Estimates, from a fitted model

Columns: ML-estimated band gap [eV]; ML-estimated electronic permittivity; ML-estimated atomic volume Ω [Å³]; ML-estimated dielectric constant
BaZr0.94Fe0.06O3: 3.3 4.4 14.54 44.5
LaScS₂.₉₉Se₀.₀₁: 2.1 7.1 22.4 23.0
ZnHgTe₂: 0.66 10 30.6 14.6
AlZn₂CuAgTe₇: 0.9 10 28.7 12.8
Zn₀.₈₂Bi₀.₁₈O: 2.6 4.4 12.89 14.2
Co₀.₄₂Ni₀.₅₈TiO₃: 2.3 5.1 10.24 19.2
Cu₁.₆Zn₁.₂₅Sn₀.₉₀₁₆Ge₀.₀₇₈₄Se₄: 1.1 9 23.1 12.2
CoCd₃(SeI₂)₂: 2.3 5.3 32.3 8.7
TmS₁.₈₃₃Se₀.₁₁₇ (Pa3̄, No. 205): 2.2 7.1 20.6 14.6
TeS2: 1.8 9 26.2 16.2
Bi₂B(PO₄)₃: 4.5 3.5 12.63 16.9
Mn₀.₉₇Sb₂Pb₀.₀₃Se₄: 0.52 13 26.2 39.1
Gd2SnO5: 4.6 4.0 14.29 14.1
Bi₂.₆₁La₁.₃₉Ti₃O₁₂: 3.6 5.9 12.81 180
In1.74Ga0.26HgSe4: 1.5 7.6 27.7 13.2
Sr₂.₉₇Sm₀.₀₃Bi₂O₆ (Pa3̄, No. 205): 3.1 4.3 17.91 18.1